Surrogate-model predictions

TiAl(101) in contact with GaPO₄(01−12) was studied in ML-r²SCAN+rVV10 (remark: this method failed a lab check: a work of adhesion's change between two substrates), where its W_sep equals 1.95 J/m2.

a film of rhombohedral LaCuO₃(10-14) on tetragonal AlInP₂(100) [zincblende (110)] was studied in ML-r²SCAN+rVV10 (remark: this method failed a lab check: work of separation), where its W_sep equals 3 J/m2.